Approximate values from a learned model

At the ML-r2SCAN+U level, SrTeP<sub>2</sub>O<sub>8</sub> (space group Pnma) shows a second-order elastic constant C<sub>44</sub> of 34.5 GPa.